Machine-learning estimates, not calculations

ZrH2 (101) (I4/mmm) deposited on CrB4 (100) (Pnnm) by ML-estimated r2SCAN+rVV10 => work of separation 4.21 J/m2
Pd (111) coating on WSi-terminated W5Si3-structured W5Si3 (110) by ML-estimated r2SCAN+rVV10 (remark: this method has passed no lab check, and failed one on pairs that react) => work of separation 4.75 J/m2
AlSb (100) (F-43m) deposited on CaGa2As2 (11-20) (R-3m) by ML-estimated r2SCAN+rVV10 => work of separation 1.02 J/m2
W (110) (Im-3m) deposited on LuVO4 (100) (I4_1/amd) by ML-estimated r2SCAN+rVV10 (remark: this method failed a lab check: work of separation) => work of separation 1.4 J/m2
Cmcm Zr3AlN(010) on Pnma LaScO3(001) by ML-estimated r2SCAN+rVV10 (remark: this method failed a lab check: work of separation) => work of separation 2.19 J/m2
MoO2 (100) (P4_2/mnm) deposited on Bi2OS2 (001) (P4/nmm) by ML-estimated r2SCAN+rVV10 (remark: this method failed a lab check: work of separation) => work of separation 0.39 J/m2
HfTe2 (0001) (P-3m1) deposited on NiB (010) (Cmcm) by ML-estimated r2SCAN+rVV10 => work of separation 0.71 J/m2
Th (100) (Fm-3m) deposited on FeCo (110) (Pm-3m) by ML-estimated r2SCAN+rVV10 => work of separation 3.68 J/m2